Cs₆InS₄ in P6₃mc, (101̄0) surface plane | ML-r²SCAN+rVV10 | work function: 1.69 eV
Li2CuNbSe2S2 in Cmm2, Cu and Nb on each other's sites, charge: 0 | ML-r2SCAN meta-GGA | energy to exchange two nearby atoms: 3.03 eV
CaMgRh4O8 in P-1 | ML-HSE06 hybrid DFT | electronic permittivity: 5.57
AuCr₆Li₁₁O₂₄ in P1 | ML-HSE06 hybrid DFT | formation energy: -1.87 eV/atom
Mg6Sn10Rh5 in I4/mcm | ML-r2SCAN meta-GGA | estimated band gap: 0.00 eV
ReSi/6H-SiC(0001) interface | ML-r²SCAN with HSE06 band edges (remark: this method failed a lab check) | electron barrier: 1.03 eV
AgAlF₆Sr in P3̄1c | ML-r2SCAN meta-GGA | hole mass: 17.7 m_e
Fd3̄m Gd₂Sn₂O₇(110)/F4̄3m GaAs(110) stack | ML-r²SCAN+rVV10 (remark: this method failed a lab check) | work of separation: 0.77 J/m²
a-Al₀.₇₂La₀.₁₃B₀.₀₈Y₀.₀₇O₁.₁₂₈N₀.₂₄₈ | ML-r²SCAN+rVV10 (remark: a learned potential made the glass) | Young's modulus: 128 GPa
N₄NiWZr in P2/c | ML-r2SCAN meta-GGA | estimated band gap: 0.91 eV
Bi(0001)–NbN(110) interface | ML-r²SCAN+rVV10 (remark: this method failed a lab check) | work of separation: 1.28 J/m²
O₆P₂Pt in Pmna, Ca_O center | ML-r²SCAN with HSE06 band edges (remark: further charges may be stable) | transition level above valence band (+1/0): 1.40 eV